Task: estimate the ML-r²SCAN result for O4 Ru2 Sr1 in No. 139 (remark: without LO-TO splitting).
Answer: ω_max(Γ) 632 cm⁻¹

Task: estimate the ML-r2SCAN+rVV10 result for Ac1 Br6 Fr2 Na1 in No. 225 (remark: without LO-TO splitting).
Answer: ω_max(Γ) 187 cm⁻¹

Q: What does ML-r²SCAN give for Mn2 Ni6 Ta3 Zr1 in No. 99 (remark: without LO-TO splitting)?
A: The ω_max(Γ) is 278 cm⁻¹.

Q: What does ML-r²SCAN give for MgInSiN3 in P21 (remark: without LO-TO splitting)?
A: The ω_max(Γ) is 863 cm⁻¹.

Q: What does ML-r2SCANh give for Na3 O6 Rb1 Sn2 in No. 12 (remark: without LO-TO splitting)?
A: The ω_max(Γ) is 579 cm⁻¹.

Task: estimate the ML-r2SCAN+U result for Ca1 Nd2 O4 in No. 74 (remark: without LO-TO splitting).
Answer: ω_max(Γ) 559 cm⁻¹

Task: estimate the ML-r²SCAN result for O16 Pd3 Sn2 Ti3 in No. 9 (remark: without LO-TO splitting).
Answer: ω_max(Γ) 776 cm⁻¹

Q: What does ML-HSEsol give for Bi1 Sc1 Te2 in No. 11 (remark: without LO-TO splitting)?
A: The ω_max(Γ) is 241 cm⁻¹.

Q: What does ML-r2SCANh give for RbReO4 in I41/a (remark: without LO-TO splitting)?
A: The ω_max(Γ) is 1007 cm⁻¹.

Q: What does ML-r2SCAN+U give for Mg4 Mn1 Ni2 O8 in No. 59 (remark: without LO-TO splitting)?
A: The ω_max(Γ) is 652 cm⁻¹.

Task: estimate the ML-r2SCAN+rVV10 result for SrTeSe2 in P-421m (remark: without LO-TO splitting).
Answer: ω_max(Γ) 202 cm⁻¹

Task: estimate the ML-r²SCAN result for Al1 Ge4 S22 Se1 Y9 in No. 146 (remark: without LO-TO splitting).
Answer: ω_max(Γ) 421 cm⁻¹

Task: estimate the ML-r²SCAN result for Ba2 Cu1 F2 O2 in No. 139 (remark: without LO-TO splitting).
Answer: ω_max(Γ) 467 cm⁻¹

Q: What does ML-r²SCAN give for Ba1 Ni4 O17 Ti1 V4 in No. 90 (remark: without LO-TO splitting)?
A: The ω_max(Γ) is 951 cm⁻¹.

Q: What does ML-r2SCAN+rVV10 give for Ag1 Cu1 Ga1 Hg1 S4 in No. 62 (remark: without LO-TO splitting)?
A: The ω_max(Γ) is 370 cm⁻¹.

Q: What does ML-r²SCAN give for Fr4 O4 Os1 in No. 87 (remark: without LO-TO splitting)?
A: The ω_max(Γ) is 701 cm⁻¹.

Task: estimate the ML-r²SCAN result for B3 Ba1 O14 P2 Ti2 in No. 164 (remark: without LO-TO splitting).
Answer: ω_max(Γ) 1335 cm⁻¹

Task: estimate the ML-r2SCAN+rVV10 result for BiH9C4N6 in No. 1 (remark: without LO-TO splitting).
Answer: ω_max(Γ) 3613 cm⁻¹

Q: What does ML-r²SCAN give for F6 K1 Pb2 Rb1 in No. 38 (remark: without LO-TO splitting)?
A: The ω_max(Γ) is 362 cm⁻¹.

Q: What does ML-r2SCAN+rVV10 give for Cd1 Mg1 Sb4 Si2 in No. 82 (remark: without LO-TO splitting)?
A: The ω_max(Γ) is 348 cm⁻¹.

Q: What does ML-r²SCAN give for CuGePS in R3m (remark: without LO-TO splitting)?
A: The ω_max(Γ) is 434 cm⁻¹.

Task: estimate the ML-r2SCAN+U result for Cu1 La1 O6 Sc1 Ti1 in No. 4 (remark: without LO-TO splitting).
Answer: ω_max(Γ) 751 cm⁻¹

Task: estimate the ML-r2SCAN+U result for Hf1 O6 Sn1 Ti1 in No. 59 (remark: without LO-TO splitting).
Answer: ω_max(Γ) 795 cm⁻¹

Task: estimate the ML-r2SCAN+U result for MgBeCu3O5 in P42/mmc (remark: without LO-TO splitting).
Answer: ω_max(Γ) 808 cm⁻¹